Rough figures, taken from calculations and perturbed at random

compound & symmetry & case & method & binding energy (positive if they attract) (In_Si(-1) + Na_i(+1) → In_Si–Na_i(0)) [eV] \\
\hline
diamond cubic Si & Fd-3m & In on Si's site next to interstitial Na & approximate HSE06 & 0.88 \\